{"compound": "Li2Al2VO5", "space_group": "R3m", "system": "neutral V vacancy, V-rich", "method": "ML-r2SCAN+U", "defect formation enthalpy ΔHf [eV]": 0.58}
{"compound": "Al₃NiW₂", "space_group": "Cm", "system": "neutral missing Ni atom (VNi), Ni-rich", "method": "ML-r2SCAN meta-GGA", "defect formation enthalpy ΔHf [eV]": 1.89}
{"compound": "Pb₁₃Pt₂Pd₁₁Zr₁₃", "space_group": "P1", "system": "neutral missing Zr atom (VZr), Zr-rich", "method": "ML-r2SCAN meta-GGA", "defect formation enthalpy ΔHf [eV]": 0.93}
{"compound": "ScPO₄", "space_group": "Cmcm", "system": "neutral missing P atom (VP), P-rich", "method": "ML-r2SCAN+U", "defect formation enthalpy ΔHf [eV]": 12.83}
{"compound": "Sn₁₂Ni₁₁Ta₄₉", "space_group": "P422", "system": "neutral missing Ta atom (VTa), Ta-rich", "method": "ML-r2SCAN meta-GGA", "defect formation enthalpy ΔHf [eV]": 0.20}
{"compound": "AgCd2BiO4", "space_group": "I-42m", "system": "neutral O vacancy, O-rich", "method": "ML-r2SCAN meta-GGA", "defect formation enthalpy ΔHf [eV]": 2.14}
{"compound": "YCuPd", "space_group": "P-62m", "system": "neutral Cu vacancy, Cu-rich", "method": "ML-r2SCAN meta-GGA", "defect formation enthalpy ΔHf [eV]": 0.68}
{"compound": "LaRh2Au2", "space_group": "I4/mmm", "system": "neutral Rh vacancy, Rh-rich", "method": "ML-r2SCAN meta-GGA", "defect formation enthalpy ΔHf [eV]": 0.20}
{"compound": "Ag2Sc4O7", "space_group": "P63/mmc", "system": "neutral O vacancy, O-rich", "method": "ML-r2SCAN meta-GGA", "defect formation enthalpy ΔHf [eV]": 4.25}
{"compound": "AlZr₃C₂", "space_group": "P6₃/mmc", "system": "neutral missing Zr atom (VZr), Zr-rich", "method": "ML-r2SCAN meta-GGA", "defect formation enthalpy ΔHf [eV]": 5.58}
{"compound": "Ca5Pt4Ag", "space_group": "P4/mmm", "system": "neutral Pt vacancy, Pt-rich", "method": "ML-r2SCAN meta-GGA", "defect formation enthalpy ΔHf [eV]": 1.20}
{"compound": "MoZr₂Mg", "space_group": "P4/mmm", "system": "neutral missing Zr atom (VZr), Zr-rich", "method": "ML-r2SCAN meta-GGA", "defect formation enthalpy ΔHf [eV]": 2.83}
{"compound": "FeLaCaPO₆", "space_group": "Pc", "system": "neutral missing Ca atom (VCa), Ca-rich", "method": "ML-r2SCAN+U", "defect formation enthalpy ΔHf [eV]": 5.61}
{"compound": "Hf₂SbN₂", "space_group": "Fddd", "system": "neutral missing N atom (VN), N-rich", "method": "ML-r2SCAN meta-GGA", "defect formation enthalpy ΔHf [eV]": 3.66}
{"compound": "V5Sn", "space_group": "Cmmm", "system": "neutral V vacancy, V-rich", "method": "ML-r2SCAN meta-GGA", "defect formation enthalpy ΔHf [eV]": 1.61}
{"compound": "MgB₂O₄", "space_group": "Cmce", "system": "neutral missing Mg atom (VMg), Mg-rich", "method": "ML-r2SCAN meta-GGA", "defect formation enthalpy ΔHf [eV]": 9.18}
{"compound": "Sr₄SbAs", "space_group": "P4/mmm", "system": "neutral missing As atom (VAs), As-rich", "method": "ML-r2SCAN+rVV10", "defect formation enthalpy ΔHf [eV]": 3.92}
{"compound": "Pt₂PdY₂", "space_group": "P4/mbm", "system": "neutral missing Pd atom (VPd), Pd-rich", "method": "ML-r2SCAN meta-GGA", "defect formation enthalpy ΔHf [eV]": 1.22}
{"compound": "Zr2In2Si3Te", "space_group": "Cmcm", "system": "neutral Te vacancy, Te-rich", "method": "ML-r2SCAN meta-GGA", "defect formation enthalpy ΔHf [eV]": 2.08}
{"compound": "YbCaNBr", "space_group": "Cc", "system": "neutral missing Ca atom (VCa), Ca-rich", "method": "ML-r2SCAN meta-GGA", "defect formation enthalpy ΔHf [eV]": 1.69}
{"compound": "Ir₂VScSb₂", "space_group": "I-42d", "system": "neutral missing Ir atom (Va_Ir), Ir-rich", "method": "ML-r2SCAN meta-GGA", "defect formation enthalpy ΔHf [eV]": 2.42}
{"compound": "VCu₂RbSeS₃", "space_group": "Ama2", "system": "neutral missing S atom (Va_S), S-rich", "method": "ML-r2SCAN+D4", "defect formation enthalpy ΔHf [eV]": 3.25}
{"compound": "ZnTi₃N", "space_group": "Pm-3m", "system": "neutral missing N atom (VN), N-rich", "method": "ML-r2SCAN meta-GGA", "defect formation enthalpy ΔHf [eV]": 4.74}
{"compound": "Cu₂NiCa₂", "space_group": "Cmcm", "system": "neutral missing Ni atom (VNi), Ni-rich", "method": "ML-r2SCAN meta-GGA", "defect formation enthalpy ΔHf [eV]": 0.69}